{"compound": "Li2Mo3Se3S", "space_group": "P2_1, no. 4", "method": "ML-r2SCAN+rVV10", "remark": "without LO-TO splitting", "highest zone-center phonon frequency [cm⁻¹]": 440}
{"compound": "K3SbS3", "space_group": "P213", "method": "ML-r2SCAN meta-GGA", "remark": "without LO-TO splitting", "highest zone-center phonon frequency [cm⁻¹]": 338}
{"compound": "La4AlFeO9", "space_group": "P21/c", "method": "ML-r2SCAN meta-GGA", "remark": "without LO-TO splitting", "highest zone-center phonon frequency [cm⁻¹]": 753}
{"compound": "NbMnBi", "space_group": "Pnma", "method": "ML-r2SCAN meta-GGA", "remark": "without LO-TO splitting", "highest zone-center phonon frequency [cm⁻¹]": 235}
{"compound": "Ba2InGe", "space_group": "P21/m", "method": "ML-r2SCAN meta-GGA", "remark": "without LO-TO splitting", "highest zone-center phonon frequency [cm⁻¹]": 173}
{"compound": "HoRh3C", "space_group": "Pm-3m, no. 221", "method": "ML-r2SCAN meta-GGA", "remark": "without LO-TO splitting", "highest zone-center phonon frequency [cm⁻¹]": 358}
{"compound": "Zn2GeO3", "space_group": "R3c", "method": "ML-r2SCANh", "remark": "without LO-TO splitting", "highest zone-center phonon frequency [cm⁻¹]": 737}
{"compound": "Cu2Ir3O8", "space_group": "C2/m", "method": "ML-r2SCAN meta-GGA", "remark": "without LO-TO splitting", "highest zone-center phonon frequency [cm⁻¹]": 667}